Estimated by a model fitted to DFT

hafnia (Pca2_1), complex of hafnium-site boron and hafnium-site tantalum (B(Hf)–Ta(Hf)) by ML-estimated hybrid DFT (HSE06) -> binding energy (positive if they attract) (B_Hf(+1) + Ta_Hf(+1) → B_Hf–Ta_Hf(+2)) 0.32 eV
4H-SiC (P63mc), Cl on C's site next to interstitial Fe by ML-estimated hybrid DFT (HSE06) -> binding energy (positive if they attract) (Cl_C(+3) + Fe_i(+1) → Cl_C–Fe_i(+4)) -1.74 eV